Calculated results with some random noise added

Within approximate HSE06, As on N's site next to Ge on Ga's site in wurtzite GaN in P63mc is found to have a binding energy for As_N(0) + Ge_Ga(+1) → As_N–Ge_Ga(+1) of 0.3 eV. A nearest-neighbor pair of Si at an Al site and Ga in place of one Al atom in theta-Al2O3 was studied in approximate HSE06, where its binding energy (attraction positive) for Ga_Al(0) + Si_Al(+1) → Ga_Al–Si_Al(+1) equals 0.17 eV. The C_O-V_O pair in monoclinic HfO2 was studied in approximate HSE06 (remark: C_O–v_O(+6) may not be converged), where its transition level below conduction band (+6/+4) equals 3.52 eV. Within approximate HSE06, the Ge_Al-Mg_Al pair in wurtzite AlN is found to have a binding energy (positive if they attract) (between neutral defects) of 5.47 eV.